Estimates, from a fitted model

For each compound: ML-estimated band gap [eV]; ML-estimated temperature of fusion [K]; ML-estimated thermal conductivity [W/mK]; ML-estimated bulk modulus [gigapascals]
YbBi2S4Cl: 1.18, 1245, 0.9, 47.6
BaLiB5O9: 5.64, 1144, 2.4, 43.1
Al0.99Ga0.01As0.556Sb0.444: 1.67, 1461, 17, 66
KI0.8Br0.2: 5.96, 945, 1.8, 12.9
GaSe0.73Te0.27 (P-6m2, hexagonal): 1.79, 1172, 9, 32.7
Sn0.96Si0.04S2: 2.20, 990, 3.3, 29.5
TlInGeO4: 3.29, 1272, 1.9, 69
Cs0.05K0.95MnF3: 7.24, 1245, 2.9, 65
CaReO3: 1.12, 2164, 5.1, 176
Ge(Hg2Se3)2 (Cc, monoclinic): 0.94, 948, 0.53, 38.8
Cs2Ge2Hg3S8: 2.80, 916, 0.49, 21.6
Na6SnWS8: 2.33, 945, 0.9, 26.3
CaPbN2: 1.31, 1417, 8, 106
CoB2(SeP)2: 1.18, 1246, 12, 103
Cd2ScSbSe6 (P21/c, monoclinic): 1.27, 1091, 0.65, 47.1
CoH2NO5 (P21, monoclinic): 3.07, 566, 1.9, 30.8
InO6RbS2: 4.79, 930, 1.7, 27.2
Ba3AuSe4I: 1.65, 1348, 0.52, 32.7
NaZrAgS3: 1.91, 1210, 0.9, 47.4
Zn0.55Cu0.45O: 2.06, 1592, 5.8, 121
CeSbTe3: 0.41, 1273, 0.66, 41.9
Ag2CS3: 2.62, 786, 0.43, 31.5
Pr2Hf2S7: 1.51, 1810, 1.0, 82
SrReH9 (P63/mmc, hexagonal): 3.72, 672, 2.3, 26.4
CsONa: 2.85, 884, 1.2, 29.3
Cs4Sn2SbCl17: 3.35, 591, 0.48, 9.5
Y3CuSe7Ge (P63, hexagonal): 1.88, 1403, 0.9, 61
Rb2ZnTe2: 3.08, 1017, 0.9, 17.8
K2TaNb2Se6: 0.51, 1498, 1.2, 43.5
Rb2InGaTe4: 1.68, 1033, 0.75, 17.5
Li2.7Na0.3BP2O8 (P-1): 8.10, 1158, 2.5, 60
CeHoS3 (Pnma, orthorhombic): 1.31, 1964, 1.2, 82